These calculated values have been blurred a little, so none is exact.

For the impurity segregation energy (interface minus bulk Si0.5Ge0.5) for bismuth substituted for germanium or silicon at the interface of Si0.5Ge0.5 grown on Si(110) (1.19×10¹⁴ per cm²) (remark: the alloy is an ordered stand-in), the approximate hybrid DFT (HSE06) value is about 0.00 eV.
At the approximate DFT (r2SCAN) level, the E_seg (from bulk Si) for substitutional Sb on Ge or Si sites at the Ge/Si(110) interface (1.59×10¹⁴ per cm²) is about 0.01 eV.
The E_seg (from bulk Ge) obtained with approximate DFT (r2SCAN) for arsenic replacing germanium or silicon at the interface of Si0.5Ge0.5 grown on (001)-oriented germanium (1.55×10¹⁴ per cm²) (remark: the alloy is an ordered stand-in) is -0.14 eV.
The impurity segregation energy (interface minus bulk In0.5Ga0.5P) for Mg in place of Al, Ga or In at the interface of In0.5Al0.5P on In0.5Ga0.5P(001) (1.55×10¹⁴ per cm²), according to approximate DFT (r2SCAN), is about 0.1 eV.
Note on the AlAs/GaAs(001) heterojunction with an interfacial Cu interstitial (1.56×10¹⁴ per cm²): impurity segregation energy (interface minus bulk GaAs) with approximate DFT (r2SCAN) is -0.12 eV.
When Pb in place of Ge or Si at the interface of Si0.75Ge0.25 on Si(001) (0.84×10¹⁴ per cm²) (remark: the alloy is an ordered stand-in) is treated with approximate DFT (r2SCAN), the impurity segregation energy (interface minus bulk Si0.75Ge0.25) is 0.03 eV.
The approximate DFT (r2SCAN) data give the impurity segregation energy (interface minus bulk Si0.75Ge0.25) for Zn in place of Ge or Si at the interface of Si0.75Ge0.25 on Si(001) (1.69×10¹⁴ per cm²) (remark: the alloy is an ordered stand-in) as 0.09 eV.
If approximate hybrid DFT (HSE06) is used for Te in place of As or P at the interface of In0.5Al0.5As on InP(001) (1.43×10¹⁴ per cm²), the resulting impurity segregation energy (interface minus bulk In0.5Al0.5As) is about -0.2 eV.
Density functional theory with approximate DFT (r2SCAN) puts the impurity segregation energy (interface minus bulk Si0.5Ge0.5) for H_i at the Si0.5Ge0.5/Si(001) heterointerface (0.84×10¹⁴ per cm²) (remark: the alloy is an ordered stand-in) at -0.1 eV.
Going by approximate hybrid DFT (HSE06), the impurity segregation energy (interface minus bulk In0.5Ga0.5As) for the In0.5Ga0.5As/InP(001) heterojunction with an interfacial Cu interstitial (1.43×10¹⁴ per cm²) should be about 0.0 eV.
